amorphous Nb0.8Y0.2O2.3 on InGaSb2 by ML-r2SCAN with hybrid band edges (remark: a learned potential made the glass; this method failed a lab check) => electron barrier height 1.62 eV
NdO$_{1.09}$N$_{0.27}$/1L-MoS$_{2}$ stack by ML-r2SCAN with hybrid band edges (remark: a learned potential made the glass; this method failed a lab check; 4f levels left out) => electron barrier height 2.49 eV
amorphous In0.8Ga0.2O1.5 on monolayer WS2 by ML-r2SCAN with hybrid band edges (remark: a learned potential made the glass; this method failed a lab check) => electron barrier height -1.19 eV
Ga$_{0.8}$Ti$_{0.2}$S$_{1.6}$/GaN stack by ML-r2SCAN with hybrid band edges (remark: a learned potential made the glass; this method failed a lab check) => electron barrier height 1.16 eV
TaYO$_{4}$/1L-WS$_{2}$ stack by ML-r2SCAN with hybrid band edges (remark: a learned potential made the glass; this method failed a lab check) => electron barrier height 1.77 eV
Dy$_{0.9}$Sr$_{0.1}$O$_{1.45}$/GaSb stack by ML-r2SCAN with hybrid band edges (remark: a learned potential made the glass; this method failed a lab check; 4f levels left out) => electron barrier height 1.92 eV
Ba$_{0.7}$Sn$_{0.3}$O$_{1.5}$/4H-SiC stack by ML-r2SCAN with hybrid band edges (remark: a learned potential made the glass; this method failed a lab check) => electron barrier height -0.49 eV
Sr$_{0.9}$Hf$_{0.1}$O$_{1.1}$/1L-MoTe$_{2}$ stack by ML-r2SCAN with hybrid band edges (remark: a learned potential made the glass; this method failed a lab check) => electron barrier height 2.62 eV